# Values estimated by a neural network for materials that may not exist (not simulated directly)

With ML-r2SCAN with HSE06 band edges, we obtain for an O antisite on the S site in GdCuOS (P4/nmm, No. 129) (at the chemical potential limit most favorable to the defect) (remark: further charges may be stable) a charge-state -1 formation energy (EF at the VB maximum) of 4.26 eV.
Calculations on N on O's site in LaSiBO5 (P31) (in the growth that favours it most) with ML-r2SCAN with HSE06 band edges (remark: further charges may be stable) yield a charge-state -1 formation energy (EF at the VB maximum) of 4.68 eV.
With ML-r2SCAN+rVV10 with HSE06 band edges, we obtain for F substituting for Se in AgGaSe₂ (I4̄2d, No. 122) (at the chemical potential limit most favorable to the defect) (remark: further charges may be stable) a charge-state -1 formation energy (EF at the VB maximum) of 2.80 eV.
With ML-r2SCAN with HSE06 band edges, we obtain for Cl substituting for O in MgP₂O₆ (C2/c, No. 15) (at the chemical potential limit most favorable to the defect) (remark: further charges may be stable) a charge-state -1 formation energy (EF at the VB maximum) of 7.60 eV.
With ML-r2SCAN with HSE06 band edges, we obtain for Ti on Nb's site in Ca4Nb2O9 (P21/c) (in the growth that favours it most) (remark: further charges may be stable) a charge-state -1 formation energy (EF at the VB maximum) of 2.19 eV.
Calculations on a P-site vacancy in SrBe₂P₂ (I4/mmm, No. 139) (at the chemical potential limit most favorable to the defect) with ML-r2SCAN with HSE06 band edges (remark: further charges may be stable) yield a charge-state -1 formation energy (EF at the VB maximum) of 3.71 eV.
Calculations on Sb on Se's site in Cu2TiSe3 (C2/m) (in the growth that favours it most) with ML-r2SCAN with HSE06 band edges (remark: further charges may be stable) yield a charge-state -1 formation energy (EF at the VB maximum) of 1.45 eV.